Surrogate-model predictions for materials that may not exist (not calculations):

Formula; Functional; Interfacial energy σ [J m-2]
interface between ZrIr3 and Si(110); ML-r²SCAN; -0.34
interface between V3Pt and H-terminated diamond(100); ML-r²SCAN; 2.84
interface between YNi3 and ZnO(10-10); ML-r²SCAN; -1.94
interface between CaGe2 and F-terminated diamond(100); ML-r²SCAN; -3.83
interface between ErS and Si(111), with segregated P; ML-r²SCAN; 0.24
interface between LaSi2 and α-Ga2O3(0001); ML-r²SCAN; -3.54
interface between VRh and GaP(110); ML-r²SCAN; 0.27
interface between Y3Au2 and H-terminated diamond(111); ML-r²SCAN; -0.04
interface between MgB2 and GaN(000-1); ML-r²SCAN; 0.41
interface between CoGa3 and diamond(100); ML-r²SCAN; 3.94
interface between Dy and 4H-SiC(0001); ML-r²SCAN; 0.68
YSi on AlGaN2(0001); ML-r²SCAN; 0.62
interface between ScGa3 and Ga2AsSb(110); ML-r²SCAN; 0.56
interface between TiSi2 and ZnO(0001); ML-r²SCAN; -1.66
VB on ZnO(000-1); ML-r²SCAN; 0.01
interface between Er and 4H-SiC(0001); ML-r²SCAN; 0.64